tetragonal Hf$_5$Co$_2$Hg$_2$Zn$_2$ (001) (I4/mmm) was studied in ML-RPBE, where its RPBE ΔE$_{ads}$(*Cl) equals -0.4 eV.
Within ML-DFT (r2SCAN), SiO$_2$ with a crystalline CuRh overlayer (remark: a learned potential made the glass) is found to have a work of separation with slabs frozen at the interface geometry of 0.5 J/m2.
Nb incorporated on the vanadium sublattice in monoclinic LuV$_2$Ag$_{19}$Te$_7$S$_6$ (P2/c) was studied in an ML model of the study of a defect (r2SCAN+rVV10, against HSE06's band edges) (remark: further charges may be stable), where its defect formation energy for a midgap Fermi level, minimized over the allowed atomic chemical potentials equals 1.2 eV.
HfSiO$_4$ with an AlCo overlayer was studied in ML-DFT (r2SCAN) (remark: a learned potential made the glass; this method failed a lab check), where its effective metal work function equals 4.1 eV.
rhombohedral MnZrO$_3$ (R3c) was studied in ML-r2SCAN+U, with HSE06's ε∞, where its static dielectric constant ε$_0$ equals 23.
AgNbO$_3$/KTaO$_3$, (001) orientation, at the in-plane lattice constant of La$_{0.5}$Y$_{0.5}$ScO$_3$ was studied in an ML model of a dielectric-dependent hybrid with spin–orbit coupling (remark: this method failed a lab check), where its VBM of the first layer relative to the second layer equals 0.8 eV.
Within an ML model of a dielectric-dependent hybrid with spin–orbit coupling, PbSnO$_3$/Pb$_{0.5}$Sr$_{0.5}$TiO$_3$, (001) orientation, at the in-plane lattice constant of KNbO$_3$ (remark: this method failed a lab check) is found to have a CBM of the second layer relative to the first layer of -0.1 eV.
Fe$_{61}$Cr$_{31}$B$_8$ metallic glass (at.%) was studied in ML-DFT (r2SCAN) (remark: a learned potential made the glass), where its per-atom formation energy equals 0.2 eV per atom.
monoclinic Ta$_3$Ti$_6$AuSe$_{14}$ (10$\bar{1}$) (C2/m) was studied in ML-RPBE, where its RPBE ΔE$_{ads}$(*N) equals 0.0 eV.
Pb(111) on La2SiO5(100) (X1 oxyorthosilicate structure) was studied in ML-r2SCAN+rVV10 with HSE06 band edges, where its barrier height Φ$_{Bn}$ equals 2.7 eV.
Within ML-r2SCAN with hybrid band edges, Zr$_{0.9}$Hf$_{0.1}$O$_{1.22}$N$_{0.52}$ on GaN (remark: a learned potential made the glass; this method failed a lab check) is found to have a CBM of the insulator relative to the semiconductor of 0.6 eV.
The (001) surface of Sr2Al2O5 (P21/c) was studied in ML-DFT (r2SCAN), where its valence band maximum below the vacuum level equals 5.1 eV.
tetragonal CsTl$_5$CdInBrCl$_{10}$ (P$\bar{4}$2m) was studied in ML-r2SCAN+rVV10, where its m$_e$* equals 0.7 m₀.
Ga$_{0.25}$Al$_{0.75}$P/Ga$_{0.5}$Al$_{0.5}$P, (001) orientation, at the in-plane lattice constant of GaP was studied in ML-HSE06 with spin–orbit coupling (remark: this method failed a lab check), where its CBM of the second layer relative to the first layer equals 0.2 eV.
a-(Ta$_2$O$_5$)$_{0.549}$(Ga$_2$O$_3$)$_{0.221}$(HfO$_2$)$_{0.23}$ was studied in ML-r2SCAN with HSE06's shift (remark: a learned potential made the glass; this method failed a lab check), where its predicted Tauc bandgap E$_g$ equals 4.8 eV.
Within ML-r2SCAN+rVV10, TiSi-terminated Ti$_5$Si$_3$(0001) with a Pt(001) overlayer (remark: this method failed a lab check) is found to have an ideal work of separation (W$_{sep}$) of 5.3 J/m2.
cubic Rh$_3$VS$_4$ (110) (P$\bar{4}$3m) was studied in ML-BEEF-vdW, on RPBE's structures, where its ΔE_CO* (BEEF-vdW) equals -1.4 eV.
trigonal CoPtFeO$_6$ (P$\bar{3}$1c) was studied in ML-r2SCAN+U, where its Drude plasma energy ħΩ_p equals 1.5 eV.
ReB$_2$(10$\bar{1}$0) with an Ir(001) overlayer was studied in ML-r2SCAN+rVV10 (remark: this method failed a lab check), where its ideal work of separation (W$_{sep}$) equals 5.8 J/m2.
B in Al at 800 K was studied in ML-DFT (r2SCAN), where its Gibbs energy of GB segregation equals -0.8 eV.
Within ML-DFT (r2SCAN), amorphous Si59Ti37Li4 oxide (remark: a learned potential made the glass) is found to have a static dielectric constant of 8.
Within an ML model of a dielectric-dependent hybrid with spin–orbit coupling, BiInO$_3$/BaSnO$_3$, (001) orientation, at the in-plane lattice constant of BaSn$_{0.25}$Ti$_{0.75}$O$_3$ (remark: this method failed a lab check) is found to have a CBM of the second layer relative to the first layer of -1.5 eV.
Within ML-DFT (r2SCAN), hexagonal Ti$_4$GaGe (P$\bar{6}$m2) is found to have a Drude plasma energy ħΩ_p of 2.7 eV.
Within ML-r2SCAN, from the Fermi surface, cubic MgGe$_3$ (Pm$\bar{3}$m) is found to have an average Drude plasma frequency of 8.4 eV.
Within ML-DFT (r2SCAN), Na4Ga3Ge3O12I (P-43n) (remark: without LO-TO splitting) is found to have a highest-frequency Γ mode without LO–TO splitting of 892 cm^-1.
Within ML-DFT (r2SCAN), orthorhombic MgPdZn (Pbcm) is found to have a resistivity ρ at 300 K of 8 μΩ-cm.
The Al–Mn antisite pair in orthorhombic Mn$_3$Al$_4$ (Immm) (charge: 0) was studied in ML-DFT (r2SCAN), where its ΔE for site exchange of a nearby atom pair equals 0.4 eV.
SiO$_2$/HfO$_2$ (amorphous, oxide dipole layer with Dy/U = 50/50) was studied in ML-DFT (r2SCAN) (remark: a learned potential made the glass; this method failed a lab check; the HfO2 is largely crystalline), where its threshold voltage shift ΔV$_{th}$ equals -0.19 V.
a-(HfO$_2$)$_{0.562}$(La$_2$O$_3$)$_{0.131}$(Al$_2$O$_3$)$_{0.119}$(ZrO$_2$)$_{0.187}$ was studied in ML-r2SCAN+rVV10 (remark: a learned potential made the glass), where its volumetric mass density equals 7.2 g cm⁻³.
monoclinic La$_2$CeYN$_4$ (P2/m) was studied in ML-r2SCAN, quasi-harmonic to first order, where its direction-averaged linear expansion coefficient α$_L$(300 K) computed with the r2SCAN functional equals 9 ppm/K.
Al$_{0.375}$Ga$_{0.625}$As$_{0.0625}$Sb$_{0.9375}$/GaSb$_{0.4375}$As$_{0.5625}$, (001) orientation, at the in-plane lattice constant of GaAs was studied in ML-HSE06 with spin–orbit coupling (remark: this method failed a lab check), where its CBM of the second layer relative to the first layer equals 0.0 eV.
HfSe$_2$ monolayer supported on Pt$_3$Sn(111) was studied in ML-r2SCAN+rVV10, where its unrelaxed interfacial cleavage energy equals 0.8 J/m2.